According to ML-RPBE, the (101) facet of CsPSn [Pnma] has an oxygen adsorption energy calculated with the RPBE functional of 0.33 eV. According to ML-BEEF-vdW, on RPBE's structures, the (010) facet of RuAu2Se3 [P1] has an energy of adsorption E_ad of oxygen at the BEEF-vdW level of 1.81 eV. According to ML-DFT (r2SCAN), the (331) facet of WCo10B3 [Fm-3m] has an E_ads(F) from r2SCAN of -1.41 eV. According to ML-DFT (r2SCAN), the (100) surface of La3AuC [Cmcm] has an E_ads(H) from r2SCAN of -0.94 eV. According to an ML model of the study of adsorption in HSE06+D4 (starting from r2SCAN's structures), the (112) facet of ZrMo [I41/amd] has a HSE06-D4 adsorption energy of CO of -3.15 eV. At the ML model of the study of adsorption in HSE06+D4 (starting from r2SCAN's structures) level, the (0001) facet of AlLu4N3 [P63/mmc] shows a sulfur adsorption energy E_ads at the HSE06-D4 level of -3.88 eV. At the ML-RPBE level, the (001) facet of AuZn28Al7Sc4 [I4/mmm] shows a sulfur adsorption energy calculated with the RPBE functional of -1.43 eV. At the ML-BEEF-vdW, on RPBE's structures level, the (110) surface of ErAgPb [F-43m] shows a CO adsorption energy (BEEF-vdW) of -1.13 eV. At the ML-RPBE level, the (102) facet of Au3Si [I-42d] shows a hydrogen adsorption energy calculated with the RPBE functional of -0.15 eV. At the ML-DFT (r2SCAN) level, the (111) facet of YLaSe [P4/nmm] shows a *H2O adsorption energy ΔE from r2SCAN of -1.07 eV. At the ML-DFT (r2SCAN) level, the (110) surface of Ir2Mo [Fmmm] shows an E_ads(F) from r2SCAN of -0.88 eV. At the ML-RPBE level, the (1-12) facet of Y3SrSi4 [P-1] shows an oxygen adsorption energy calculated with the RPBE functional of -1.88 eV. According to ML-RPBE, the (100) surface of La3Mg7Th4 [C2/m] has a chlorine adsorption energy calculated with the RPBE functional of -2.51 eV. According to ML-RPBE, the (101) surface of HfLaN2 [P4/mmm] has a nitrogen adsorption energy calculated with the RPBE functional of -0.26 eV. According to ML-RPBE, the (100) facet of Pb2Pd [I4/mcm] has a hydrogen adsorption energy calculated with the RPBE functional of 0.29 eV. According to ML-RPBE, the (210) facet of AgLaAs [Pnma] has a nitrogen adsorption energy calculated with the RPBE functional of -0.14 eV.